Rough figures, taken from calculations and perturbed at random.

The short answer is that the approximate DFT-r2SCAN lowest energy found relative to the nearest pair (charge 0, 3.15 Å apart) for Mg on Si's site next to S on C's site in 4H-SiC (P63mc) is about 0.62 eV.
The approximate r2SCAN+rVV10 with HSE06 band edges number for the hole barrier from the lower sheet into the upper of the 2D heterostructure PtSSe/In2Se3-oct (remark: this method failed a lab check: barrier for holes) is about -0.5 eV.
What does approximate DFT-r2SCAN give for the segregation energy (from the interior of Si0.5Ge0.5) of substitutional Sb on Ge or Si sites at the Si₀.₅Ge₀.₅/Ge(001) interface (1.55·10¹⁴ at./cm²) (remark: the alloy is an ordered stand-in)? about 0.12 eV.
Next is In₀.₄₃₇₅Al₀.₅₆₂₅As₀.₅₆₂₅P₀.₄₃₇₅/InP on GaP₀.₄₃₇₅Sb₀.₅₆₂₅(001), where approximate HSE06 + SOC puts the electron barrier from the first layer into the second at about -0.41 eV.
The entry for the phosphorus-boron pair (P_Si–B_Ge) in zinc-blende SiGe (F4̄3m, cubic, ordered alloy phase) (remark: P_Si(+1) can rearrange into a lower defect) records the approximate DFT-HSE06 binding energy (positive if they attract) (Fermi level at the conduction band's bottom) as about 0.4 eV.
At the approximate DFT-HSE06 level, the conduction band offset (In0.5Ga0.5As less InP) for the interface between In₀.₅Ga₀.₅As and the InP(001) substrate is -0.35 eV.
